compound, theory, remark, ideal work of separation [J/m2]
Fd-3m Lu2Ti2O7(110) on P63/mmc Mg3BN3(10-10), ML-r²SCAN+rVV10, this method failed a lab check, 1.45
NaBr(100) (Fm-3m) with a MgCl2(0001) (P-3m1) overlayer, ML-r²SCAN+rVV10, this method failed a lab check, 0.17
P42/ncm AuI(001) on Cmcm Ta3N5(001), ML-r²SCAN+rVV10, this method failed a lab check, 0.38
Cu2O(110) (Pn-3m) with a CsS(010) (Immm) overlayer, ML-r²SCAN+rVV10, this method failed a lab check, 1.08
Li3NbO4(110) (I-43m) with a KAuO2(011) (Pmmm) overlayer, ML-r²SCAN+rVV10, this method failed a lab check, 0.71
Imma BaAg2(011) on P63/mmc Zr3Al3Ru5(0001), ML-r²SCAN+rVV10, this method failed a lab check, 1.93
SnO2(110) (P4_2/mnm) with a NaCl(100) (Fm-3m) overlayer, ML-r²SCAN+rVV10, this method failed a lab check, 0.57
"P-6m2 MoP(10-10) on I4/mmm Na2HgO2(001), fit 2", ML-r²SCAN+rVV10, this method failed a lab check, 0.42
Cs2O(0001) (R-3m) with a Li3PO4(101) (Pnma) overlayer, ML-r²SCAN+rVV10, this method failed a lab check, 0.32
HfO2(101) (P4_2/nmc) with an YSe(100) (Fm-3m) overlayer, ML-r²SCAN+rVV10, this method failed a lab check, 1.05
VH2(111) (Fm-3m) with a BP(110) (F-43m) overlayer, ML-r²SCAN+rVV10, this method failed a lab check, 1.95
P6/mmm YbSi2(11-20) on P63mc CdS(10-10), ML-r²SCAN+rVV10, this method failed a lab check, 0.84